1. tungsten(IV) sulfide [P6₃/mmc], Ta_W: an ML model of the study of a defect (r2SCAN+rVV10, against HSE06's band edges) (remark: further charges may be stable) formation energy of the defect with the Fermi level at mid-gap, under growth conditions that favour it -0.60 eV